Estimates, from a fitted model

# ML-estimated volume per atom V₀ [Å³]; ML-estimated melting temperature [kelvin]
KAlBr<sub>4</sub> (No. 14): 34.7 532
EuTeClO<sub>3</sub> (No. 129): 17.01 1204
NaSr<sub>3</sub>CrO<sub>6</sub>: 14.25 1730
AuC<sub>3</sub>S<sub>2</sub>NCl<sub>5</sub>: 22.5 369
Ca<sub>4</sub>Sb<sub>6</sub>Se<sub>19</sub>: 27.0 909
ZnH6C2N4Cl4: 14.08 446
Ca7V4O8F18: 12.98 1073
PtI<sub>2</sub>P<sub>2</sub>O<sub>8</sub>F<sub>2</sub>: 15.70 741